ML estimates for possibly hypothetical materials (not calculations)

Calculations on Lu₂FeMoO₆ in P1 (temp. 300 K) with ML-r2SCAN+U yield a monoisotopic lattice thermal conductivity of 5.6 W/m·K. Calculations on Be₂P₂Se₆ in R3̄ (temp. 300 K) with ML-r2SCAN+rVV10 yield a monoisotopic lattice thermal conductivity of 4.6 W/m·K. Calculations on RbDy₂Cl₇ in Pnma (temp. 300 K) with ML-r2SCAN+rVV10 yield a monoisotopic lattice thermal conductivity of 0.60 W/m·K. Calculations on NaHf₂Mg₃ScN₆ in P1̄ with ML-r²SCAN yield a lattice contribution to the thermal conductivity at room temperature (directional average, single isotope per element, r2SCAN + BTE) of 9.3 W/m·K. With ML-r²SCAN, we obtain for Rh₂(SeO₃)₃ in P6₃/m (temp. 300 K) a monoisotopic lattice thermal conductivity of 6.9 W/m·K. With ML-r²SCAN, we obtain for HfZrSnO₆ in Pna2₁ a lattice contribution to the thermal conductivity at room temperature (directional average, single isotope per element, r2SCAN + BTE) of 10.2 W/m·K. With ML-r2SCAN+U, we obtain for GaNiZrO₆ in P4₂nm (temp. 300 K) a monoisotopic lattice thermal conductivity of 4.8 W/m·K. Calculations on Ca₂AlO₂(BO₃) in Pbam (temperature: 300) with ML-r²SCAN yield a lattice contribution to the thermal conductivity at room temperature (directional average, single isotope per element, r2SCAN + BTE) of 5.6 W/m·K. Calculations on Ca2MgO3 in Cmc21 with ML-r²SCAN yield a lattice contribution to the thermal conductivity at room temperature (directional average, single isotope per element, r2SCAN + BTE) of 14.8 W/m·K. With ML-r2SCAN+rVV10, we obtain for InSbTe in Pnma (temperature: 300) a lattice contribution to the thermal conductivity at room temperature (directional average, single isotope per element, r2SCAN + BTE) of 3.3 W/m·K. With ML-r2SCAN+rVV10, we obtain for Ba₂Al₂Se₅ in Pbca (temp. 300 K) a monoisotopic lattice thermal conductivity of 0.95 W/m·K. Calculations on TlBaTaSe₄ in P2₁/m (temp. 300 K) with ML-r²SCAN yield a monoisotopic lattice thermal conductivity of 0.35 W/m·K. Calculations on Li₃Al₂InAs₄ in P1 (temp. 300 K) with ML-r²SCAN yield a monoisotopic lattice thermal conductivity of 5.6 W/m·K. Calculations on Ba₂Sr₄Ge₉S₂₄ in C2/m (temp. 300 K) with ML-r2SCAN+rVV10 yield a monoisotopic lattice thermal conductivity of 0.59 W/m·K. With ML-r²SCAN, we obtain for Ba₄Ga₈Ge₁₅ in I4̄2m (temp. 300 K) a monoisotopic lattice thermal conductivity of 2.32 W/m·K. With ML-r²SCAN, we obtain for MgSi₂O₅ in Pmma (temperature: 300) a lattice contribution to the thermal conductivity at room temperature (directional average, single isotope per element, r2SCAN + BTE) of 8.2 W/m·K.